Estimates for ideal, clean interfaces

the P6/mmm SrPd5(0001)/P4/mmm MnIr(101) interface was studied in ML-r2SCAN+rVV10, where its separation work equals 4.13 J m⁻².

P6/mmm AlB2(10-11) on P63/mcm Ti5Si3(10-10) was studied in ML-r2SCAN+rVV10, where its separation work equals 3.74 J m⁻².

Within ML-r2SCAN+rVV10, the Pm-3m SrTiO3(100)/R-3c LaAlO3(01-12) interface is found to have a separation work of 2.22 J m⁻².

Within ML-r2SCAN+rVV10, the P63mc ZnS(10-10) [4H polytype]/P2/c YTaO4(001) interface is found to have a separation work of 0.59 J m⁻².

the Fm-3m LaSe(100)/P3121 BeF2(10-11) interface was studied in ML-r2SCAN+rVV10 (remark: this method failed a lab check: work of separation), where its separation work equals 0.96 J m⁻².

the Pm-3m YPd3(110)/P213 PdGa(110) interface was studied in ML-r2SCAN+rVV10, where its separation work equals 3.53 J m⁻².

Within ML-r2SCAN+rVV10, K(110) bonded to SrSnO3(001) (remark: this method failed a lab check: a work of adhesion's change between two substrates) is found to have an ideal work of separation (W_sep) of 1.4 J m⁻².

Within ML-r2SCAN+rVV10, the I4/mmm OsAl2(001)/C2/c LuNbO4(110) interface is found to have a separation work of 1.45 J m⁻².

Within ML-r2SCAN+rVV10, P21/m ZrTe3(001) on P63/mmc Nd(0001) is found to have a separation work of 1.79 J m⁻².

Within ML-r2SCAN+rVV10, the I4/mmm TiH2(101)/P63mc CdSe(10-10) interface (remark: this method failed a lab check: work of separation) is found to have a separation work of 0.79 J m⁻².

Within ML-r2SCAN+rVV10, Fm-3m Pd(100) on Fd-3m YPt2(110) is found to have a separation work of 3.4 J m⁻².

Y(0001) bonded to KMgF3(110) was studied in ML-r2SCAN+rVV10 (remark: this method failed a lab check: a work of adhesion's change between two substrates), where its ideal work of separation (W_sep) equals 0.9 J m⁻².

Within ML-r2SCAN+rVV10, Mg(0001) bonded to KBr(001) (remark: this method failed a lab check: a work of adhesion's change between two substrates) is found to have an ideal work of separation (W_sep) of 0.19 J m⁻².

Hf(0001) on CaMoO4(001) (scheelite structure) was studied in ML-r2SCAN+rVV10 (remark: this method failed a lab check: a work of adhesion's change between two substrates), where its ideal work of separation (W_sep) equals 2.91 J m⁻².

the P-3m1 Pr2O3(0001)/Fm-3m CaF2(111) interface was studied in ML-r2SCAN+rVV10, where its separation work equals 1.51 J m⁻².

Within ML-r2SCAN+rVV10, the R-3m B6O(01-12)/I-42d CuBSe2(101) interface is found to have a separation work of 1.78 J m⁻².